Surrogate-model predictions

Task: estimate the surrogate r2SCAN+rVV10 result for NdMg$_2$(111) on a Lu(0001) substrate.
Answer: separation work 2.25 J/m²

Task: estimate the surrogate r2SCAN+rVV10 result for ScB$_2$(11$\bar{2}$0) on a ZnO(11$\bar{2}$0) substrate (remark: this method failed a lab check: work of separation).
Answer: separation work 2.88 J/m²

Q: What does surrogate r2SCAN+rVV10 give for Nb$_2$AlC(0001) on a ZrSiSe(001) substrate?
A: The separation work is 2.74 J/m².

Task: estimate the surrogate r2SCAN+rVV10 result for TiTc(110) on a Cu(110) substrate.
Answer: separation work 3.85 J/m²

Task: estimate the surrogate r2SCAN+rVV10 result for P6422 TaSi2(10-11) on Cmcm ZrTe5(010).
Answer: separation work 1.02 J/m²

Q: What does surrogate r2SCAN+rVV10 give for Os(0001) on a Mg-terminated MgB$_2$(0001) substrate (remark: this method has passed no lab check, and failed one on pairs that react)?
A: The ideal work of separation (W$_{sep}$) is 3.61 J/m².

Task: estimate the surrogate r2SCAN+rVV10 result for Cu$_3$Sn(021) on a MgB$_2$(0001) substrate.
Answer: separation work 2.86 J/m²

Task: estimate the surrogate r2SCAN+rVV10 result for NiSb$_2$(101) on a SrTiO$_3$(100) substrate (remark: this method failed a lab check: work of separation).
Answer: separation work 0.6 J/m²

Q: What does surrogate r2SCAN+rVV10 give for Ni(001) on BaWO4(101) (scheelite structure) (remark: this method failed a lab check: a work of adhesion's change between two substrates)?
A: The ideal work of separation (W$_{sep}$) is 0.85 J/m².

Q: What does surrogate r2SCAN+rVV10 give for Cu(111) on a Ni$_2$Si(101) substrate (remark: this method has passed no lab check, and failed one on pairs that react)?
A: The ideal work of separation (W$_{sep}$) is 3.47 J/m².

Task: estimate the surrogate r2SCAN+rVV10 result for Sr(001) on a rock salt-structured TaN(110) substrate (remark: this method has passed no lab check, and failed one on pairs that react).
Answer: ideal work of separation (W$_{sep}$) 2.48 J/m²

Q: What does surrogate r2SCAN+rVV10 give for NiGe(011) on a WSe$_2$(0001) substrate (remark: this method failed a lab check: work of separation)?
A: The separation work is 0.43 J/m².

Task: estimate the surrogate r2SCAN+rVV10 result for V$_3$Si(100) on a Ca$_2$Si(100) substrate (remark: this method failed a lab check: work of separation).
Answer: separation work 1.93 J/m²

Q: What does surrogate r2SCAN+rVV10 give for RbTbSe$_2$(0001) on a Na$_2$Se(111) substrate?
A: The separation work is 0.46 J/m².

Task: estimate the surrogate r2SCAN+rVV10 result for Zr(10$\bar{1}$1) on a Ba$_2$PbO$_4$(001) substrate (remark: this method failed a lab check: work of separation).
Answer: separation work 3.98 J/m²

Q: What does surrogate r2SCAN+rVV10 give for hexagonal Co(0001) on a Hf$_2$Si(101) substrate?
A: The separation work is 3.77 J/m².

Task: estimate the surrogate r2SCAN+rVV10 result for Pd(110) on a Rh$_2$P(110) substrate.
Answer: separation work 3.82 J/m²

Task: estimate the surrogate r2SCAN+rVV10 result for F-43m GaAs(100) on I-4 ZnIn2Se4(100).
Answer: separation work 2.66 J/m²

Q: What does surrogate r2SCAN+rVV10 give for I222 Ag2BaSnS4(001) on P-3m1 CaMg2N2(10-11)?
A: The separation work is 0.62 J/m².

Task: estimate the surrogate r2SCAN+rVV10 result for TaSe$_3$(10$\bar{1}$) on a TiC(100) substrate.
Answer: separation work 0.33 J/m²

Task: estimate the surrogate r2SCAN+rVV10 result for C2/c Cu6Sn5(001) on Fm-3m TiN(100).
Answer: separation work 1.18 J/m²

Task: estimate the surrogate r2SCAN+rVV10 result for ZrPtGe(001) on a NiSi(011) substrate.
Answer: separation work 2.81 J/m²

Task: estimate the surrogate r2SCAN+rVV10 result for ZrSi$_2$(001) on an AlGaN$_2$(100) [wurtzite (11-20)] substrate (remark: this method failed a lab check: work of separation).
Answer: separation work 2.24 J/m²

Q: What does surrogate r2SCAN+rVV10 give for Ce(111) on ZrO2(101) (tetragonal zirconia structure) (remark: this method failed a lab check: a work of adhesion's change between two substrates)?
A: The ideal work of separation (W$_{sep}$) is 1.72 J/m².